Estimates for ideal, clean interfaces

We ran ML-predicted r2SCAN+rVV10 on Im-3m W(100) on Fd-3m YIr2(111) and found that its work of separation per unit area is 4.6 J/m2.
We ran ML-predicted r2SCAN+rVV10 on the P63/mmc Ho(0001)/Cmcm NiB(111) interface and found that its work of separation per unit area is 3.7 J/m2.
We ran ML-predicted r2SCAN+rVV10 on the Fm-3m CdF2(110)/I41/amd TiO2(101) interface and found that its work of separation per unit area is 1.3 J/m2.
We ran ML-predicted r2SCAN+rVV10 on the Cmcm ScGe2(010)/Fd-3m Si(110) interface (remark: this method failed a lab check: work of separation) and found that its work of separation per unit area is 2.5 J/m2.
When Pm-3m HoMg(110) on Immm Ti3B4(001) is calculated with ML-predicted r2SCAN+rVV10, the work of separation per unit area is 2.4 J/m2.
When an Ir(111)/Ni2Si(101) stack is calculated with ML-predicted r2SCAN+rVV10 (remark: this method has passed no lab check, and failed one on pairs that react), the interface separation energy is 4.6 J/m2.
We ran ML-predicted r2SCAN+rVV10 on the R3c BiAlO3(11-20)/Pnma Sb2S3(100) interface and found that its work of separation per unit area is 0.6 J/m2.
We ran ML-predicted r2SCAN+rVV10 on the Fddd InOF(101)/Fd-3m ZnRh2O4(110) interface and found that its work of separation per unit area is 2.2 J/m2.